Rough figures, taken from calculations and perturbed at random

- monoclinic HfO2 in P21/c, Lu on Hf's site next to S on O's site: approximate HSE06 (remark: a level of Lu_Hf–S_O may be missing) binding energy (positive if they attract) (Fermi level at the conduction band's bottom) -0.02 eV
- α-quartz SiO2, substitutional magnesium on the silicon sublattice paired with a F_i interstitial: approximate HSE06 (remark: Mg_Si–F_i(-3) may not be converged; Mg_Si–F_i can rearrange into a lower defect) energy of the -2/-3 transition above the valence band top 4.99 eV